Predictions of a model fitted to DFT for possibly hypothetical materials (not first-principles results).

Formula	Space group	Theory	Remark	ω_max(Γ) [cm⁻¹]
KAl11O18H2	R-3m	ML-r2SCAN	without LO-TO splitting	2583
LaPO4	I41/acd	ML-r2SCAN+rVV10	without LO-TO splitting	1072
ZnBiLaO4	C2/c	ML-r2SCAN+rVV10	without LO-TO splitting	630
CuMgCa2Ba28O32	C2/m	ML-r2SCANh	without LO-TO splitting	475
CdTlNaF6	P-31c	ML-r2SCAN+U	without LO-TO splitting	469
RuMg2Ge	P63/mmc	ML-r2SCAN	without LO-TO splitting	315
C12H11BrN2O2	P-1	ML-r2SCAN+rVV10	without LO-TO splitting	3171
Ga3Mn6Ti4Np2O24	Imma	ML-r2SCAN+U	without LO-TO splitting	753
AlAgO3	R-3	ML-r2SCAN	without LO-TO splitting	683
YLa3Te6	R3	ML-r2SCAN+rVV10	without LO-TO splitting	161
MnCu2GeSe2S2	C2	ML-r2SCAN	without LO-TO splitting	341
Ge2RhW2Se8S2O10	C2/m	ML-PBEsol+U	without LO-TO splitting	955
SnSc2O5	Pbam	ML-r2SCAN	without LO-TO splitting	732
Y5La3O12	P1	ML-r2SCAN	without LO-TO splitting	566
ScGa3O6	P-1	ML-HSE06	without LO-TO splitting	776
TaSbO5	Cc	ML-r2SCAN	without LO-TO splitting	917
Ba4Co3O10	Cmce	ML-r2SCAN0	without LO-TO splitting	719
La16ScMn7V8S48	Pm	ML-r2SCAN	without LO-TO splitting	395
RuMnLi2K2Br8	I222	ML-r2SCAN+U	without LO-TO splitting	339
BeKF3	P212121	ML-r2SCAN	without LO-TO splitting	952
InLaAg2Te4	I-4	ML-r2SCAN+rVV10	without LO-TO splitting	167
V4Na2O11	C2/m	ML-r2SCAN	without LO-TO splitting	1060
RhCo4Al5MnLa2F14	C2/c	ML-r2SCAN+U	without LO-TO splitting	608
ScSbO4	P2/c	ML-HSE06	without LO-TO splitting	773